Every entry in this file is a machine-learned estimate of what the listed functional would return, not a calculated or measured result. Some random noise has been added.

When one Ru atom in an interstitial position at the interface between Ga and Si(001) (remark: an idealized interface) is treated with ML-r2SCAN, the interfacial dopant segregation energy is -1.4 eV.
The entry for an extra Cu atom between lattice sites at the boundary between SiGe3(001) and a film of amorphous Y0.8Ta0.2O1.7 (remark: an idealized interface; a learned potential made the glass) records the ML-r2SCAN dopant segregation energy (positive if the dopant prefers the semiconductor interior to every interface site) as -0.9 eV.
For reference, the ML-r2SCAN segregation energy (final minus initial energy as the dopant leaves the semiconductor interior for the best interface site) for a substitutional Al atom at the junction of Li and Ge(111) (remark: an idealized interface) is -0.4 eV.
Question: For an extra Pd atom between lattice sites at the interface between Lu5Si3 and Ge(001) (remark: an idealized interface), what is the dopant segregation energy (positive if the dopant prefers the semiconductor interior to every interface site) in ML-r2SCAN? Answer: -1.8 eV.
This section concerns one Te atom in place of a host Ge atom at an interface site in the ScSi (CrB type)/Ge(001) stack (remark: an idealized interface), whose interfacial segregation energy in ML-r2SCAN is about -2.5 eV.
System: the Ti3Sb/Si(001) heterointerface hosting interstitial Ag (remark: an idealized interface); functional: ML-r2SCAN; segregation energy (dopant energy at the best interface site minus that inside the semiconductor): -1.67 eV.
In ML-r2SCAN, the segregation energy (negative when the best interface site is more stable than a site inside the semiconductor) associated with one Al atom in place of a host Si atom where W meets Si(111) (remark: an idealized interface) is -0.9 eV.
The predicted segregation energy (minimum dopant energy over interface sites minus its energy within the semiconductor) for F at an interstitial site at the Si(111) face beneath a layer of Sr (fcc) (remark: an idealized interface), using ML-r2SCAN, is -4.8 eV.
